Al0.1875Ga0.8125As0.4375P0.5625/In0.625Ga0.375P on GaAs(001)
functional: ML-HSE06 with spin–orbit coupling
remark: this method failed a lab check
CBM of In0.625Ga0.375P relative to Al0.1875Ga0.8125As0.4375P0.5625: -0.19 eV

Ca6PdAg5 (Cmmm)
functional: ML-r²SCAN
estimated bandgap energy: 0.00 eV

trigonal BeF2 (10-11)/cubic RuGe (110)
functional: ML-r2SCAN+rVV10
remark: this method failed a lab check
ideal work of separation (W_sep): 0.58 J m-2

MnCr2Se4 (C2/m), interstitial H, in the growth that favours it most
functional: ML-r2SCAN with HSE06 band edges
remark: further charges may be stable
formation energy (EF = Eg/2): 1.80 eV